Estimates, from a fitted model

For each compound: ML-estimated lattice thermal conductivity [W/(m K)]; ML-estimated melting point [kelvin]; ML-estimated volume per atom [Å³]; ML-estimated thermal conductivity [W/(m K)]; ML-estimated bulk modulus [GPa]
Mn2Cr2Si2SbAs5 is 4.6 1232 19.35 2.86 75
Cu0.01Bi0.6Al1.4Te3 is 0.9 1026 31.9 0.80 24.7
Si4Te7Sn is 1.2 749 31.3 1.14 22.8
Ge0.9999Sn0.0101Te is 1.8 876 27.3 1.69 36.1
Li2S0.96Te0.04 is 6.9 1601 16.02 7.3 39.3
Eu0.95FeOs3P12 is 8 1651 15.36 6.7 167
Te1.7Se0.3AuI is 0.58 749 30.1 0.56 36.8
KLa2IrO6 is 2.1 1690 14.64 2.28 95
SrMn2Bi2 is 2.7 1232 29.5 3.30 37.1
Cu0.01Bi2S2.4Se0.6 is 0.9 996 25.9 0.73 38.0
CuSn3S4 is 1.4 898 22.7 0.99 39.6
Er5Si3 is 3.4 2146 23.2 2.99 79
SbBrC is 2.1 504 28.6 3.10 12.7
KGaAs4 (Pnma, No. 62) is 1.7 880 26.9 1.49 26.6
NdMg3Sb3 is 2.6 1334 29.0 2.72 43.2
DyCoGa is 5.1 1368 18.02 6.9 90